{"formula": "triclinic TlReCl4", "sg": "P-1", "xc": "ML-HSE", "predicted electronic band gap [eV]": 1.95}
{"formula": "orthorhombic ordered Cs0.25Rb1.75GeBr3.5Cl0.5", "sg": "Pca2_1", "xc": "ML-r2SCAN+rVV10", "compression modulus [GPa]": 15.6}
{"formula": "amorphous Al83Ta17 oxynitride with 10% N", "xc": "ML-r²SCAN", "remark": "a learned potential made the glass", "ΔE_form [eV per atom]": -2.87}
{"formula": "Pt3Ta gate on a-SiO2", "xc": "ML-r²SCAN", "remark": "a learned potential made the glass; this method failed a lab check", "gate electrode EWF [eV]": 4.69}
{"formula": "monoclinic BaSiO3 (barium metasilicate)", "sg": "C2/c", "case": "(110) slab, from the bulk band edges", "xc": "ML-HSE", "ionisation energy [eV]": 6.92}
{"formula": "amorphous Hf76Si17Ti7 oxynitride with 18% N", "xc": "ML-r2SCAN+rVV10", "remark": "a learned potential made the glass", "Young's modulus E [GPa]": 143}
{"formula": "orthorhombic InSbTe3", "sg": "Pnma", "xc": "ML-r2SCAN+rVV10", "effective mass of a hole (m*h) [mₑ]": 0.74}
{"formula": "monoclinic Ba2Zr4O9F2", "sg": "C2/m", "case": "evaluated at temperature T = 300 K", "xc": "ML-r²SCAN", "monoisotopic lattice thermal conductivity [W m⁻¹ K⁻¹]": 3.21}